Co4MgLa8 (space group C2/m) | ML-r2SCAN | CIE 1976 lightness 80.0
Sn2AuOS3 (space group R-3m) | ML-r2SCAN+rVV10 | stiffness matrix element C11 117 GPa
TiHfSr2N4 (space group P4mm) | ML-r2SCAN | below-gap reflectance 0.197
Bi2(SO4)3 (bismuth sulfate) (space group Pmma) | ML-r2SCAN | hole Fröhlich coupling constant 9.2
Y2CuZnGe2 (space group Pmm2) | ML-r2SCAN | total solar absorptance of an opaque surface 50.7 %
Ru5AuSi (space group P4/mmm) | ML-r2SCAN | absorption cross section per particle volume (C_abs/V) for a small sphere immersed in water, 700 to 1350 nm 2.53 μm²/μm³
Ag16V12Mg3Nd3O8 (space group F-43m), point defect Vac_O⁰ | ML-r2SCAN (remark: 4f moments left out) | vacancy-induced Δμ_tot 0.011 Bohr magnetons
Ga4MnZnSe8 (space group C2) | ML-r2SCAN+rVV10 | estimated direct band gap with SOC 1.76 eV